Estimated by a model fitted to DFT

With estimated DFT-HSE06, we obtain for the H–Se complex (H_i–Se_O) in alpha-Al2O3 a binding energy (positive if they attract) (Se_O(+2) + H_i(+1) → Se_O–H_i(+3)) of -0.36 eV.

Calculations on the C–vacancy complex (C_i–V_O) in α-quartz SiO2 with ML-predicted DFT-HSE06 yield a binding energy (positive if they attract) (v_O(0) + C_i(0) → v_O–C_i(0)) of 2.25 eV.

Calculations on the H–Nb complex (H_i–Nb_Ge) in diamond-cubic Ge in Fd-3m, no. 227 with estimated DFT-HSE06 yield a binding energy (positive if they attract) (Nb_Ge(+1) + H_i(-1) → Nb_Ge–H_i(0)) of 1.22 eV.

With estimated DFT-HSE06, we obtain for the Zn–In complex (Zn_O–In_Zn) in B4 ZnO a binding energy (positive if they attract) (In_Zn(+1) + Zn_O(+2) → In_Zn–Zn_O(+3)) of -0.8 eV.

With ML-predicted DFT-HSE06, we obtain for the K–Ge complex (K_Zr–Ge_Hf) in ZrHfO4 in Pc, no. 7 (an ordered alloy) a binding energy (positive if they attract) (Ge_Hf(0) + K_Zr(-1) → Ge_Hf–K_Zr(-1)) of 1.24 eV.

With ML-estimated DFT-HSE06, we obtain for the Nb–Li complex (Nb_Al–Li_Al) in wurtzite AlN in P6_3mc, no. 186 a binding energy (positive if they attract) (Li_Al(-2) + Nb_Al(+1) → Li_Al–Nb_Al(-1)) of 1.39 eV.

Calculations on the In–Al complex (In_Si–Al_C) in 4H-SiC with surrogate DFT-HSE06 yield a binding energy (positive if they attract) (Fermi level at mid-gap) of 0.04 eV.

With ML-predicted DFT-HSE06, we obtain for the Mg–Hf complex (Mg_Si–Hf_Si) in Si2N2O in Cmc2_1, no. 36 a binding energy (positive if they attract) (Fermi level at mid-gap) of 0.17 eV.

Calculations on the Si–N complex (Si_O–N_O) in β-Ga2O3 in C2/m, no. 12 with estimated DFT-HSE06 yield a binding energy (positive if they attract) (Fermi level at mid-gap) of 2.64 eV.

Calculations on the N–Al complex (N_i–Al_Hf) in monoclinic HfO2 in P2_1/c, no. 14 with estimated DFT-HSE06 yield a binding energy (positive if they attract) (Al_Hf(-1) + N_i(+3) → Al_Hf–N_i(+2)) of 2.76 eV.

With ML-predicted DFT-HSE06, we obtain for C on O's site next to a vacancy of O in α-quartz GeO2 in P3121 a binding energy (positive if they attract) (C_O(+1) + v_O(0) → C_O–v_O(+1)) of 1.86 eV.

With ML-predicted DFT-HSE06, we obtain for the C–Ba complex (C_Si–Ba_Ge) in zinc-blende SiGe (an ordered alloy) a binding energy (positive if they attract) (Fermi level at mid-gap) of 1.35 eV.

With ML-DFT-HSE06, we obtain for the Ga–O complex (Ga_i–O_N) in wurtzite GaN in P6_3mc, no. 186 a binding energy (positive if they attract) (O_N(+1) + Ga_i(+1) + e⁻ → O_N–Ga_i(+1)) of 0.4 eV.

Calculations on the vacancy–P complex (V_O–P_Zr) in monoclinic ZrO2 with ML-estimated DFT-HSE06 yield a binding energy (positive if they attract) (between neutral defects) of 1.49 eV.

Calculations on the Sb–Cu complex (Sb_Al–Cu_La) in rhombohedral perovskite AlLaO3 with surrogate DFT-HSE06 yield a binding energy (positive if they attract) (Fermi level at mid-gap) of 1.08 eV.

Calculations on the Fe–Si complex (Fe_i–Si_N) in β-Si3N4 with estimated DFT-HSE06 yield a binding energy (positive if they attract) (Si_N(-1) + Fe_i(0) → Si_N–Fe_i(-1)) of 0.88 eV.

Calculations on the Na–Sr complex (Na_i–Sr_Mg) in MgO in Fm-3m, no. 225 with ML-estimated DFT-HSE06 yield a binding energy (positive if they attract) (Fermi level at the conduction band's bottom) of 0.05 eV.

With surrogate DFT-HSE06, we obtain for the C–Be complex (C_P–Be_In) in zinc-blende InP in F-43m, no. 216 a binding energy (positive if they attract) (Be_In(-1) + C_P(-1) + h⁺ → Be_In–C_P(-1)) of -0.35 eV.

Calculations on the Y–C complex (Y_Ga–C_As) in cubic GaAs with ML-DFT-HSE06 yield a binding energy (positive if they attract) (C_As(-1) + Y_Ga(0) → C_As–Y_Ga(-1)) of 0.31 eV.

With surrogate DFT-HSE06, we obtain for the Si–Cl complex (Si_Mo–Cl_S) in molybdenite (MoS2) in P6_3/mmc, no. 194 a binding energy (positive if they attract) (between neutral defects) of 1.45 eV.

Calculations on the Ge–Ga complex (Ge_C–Ga_C) in C in Fd-3m, no. 227 with ML-predicted DFT-HSE06 yield a binding energy (positive if they attract) (Ga_C(-1) + Ge_C(0) → Ga_C–Ge_C(-1)) of -2.73 eV.

Calculations on the Cu–Co complex (Cu_i–Co_i) in diamond cubic Si in Fd-3m, no. 227 with ML-estimated DFT-HSE06 yield a binding energy (positive if they attract) (Co_i(+1) + Cu_i(+1) → Co_i–Cu_i(+2)) of -0.18 eV.

Calculations on B incorporated on the Zn sublattice complexed with Ga incorporated on the Zn sublattice in zinc blende ZnS in F4̄3m, no. 216 with ML-estimated DFT-HSE06 yield a binding energy (positive if they attract) (B_Zn(+1) + Ga_Zn(-1) → B_Zn–Ga_Zn(0)) of 0.86 eV.

Calculations on the Ni–Sn complex (Ni_i–Sn_W) in 2H-WSe2 in P6_3/mmc, no. 194 with ML-estimated DFT-HSE06 yield a binding energy (positive if they attract) (Sn_W(-1) + Ni_i(+1) → Sn_W–Ni_i(0)) of 0.68 eV.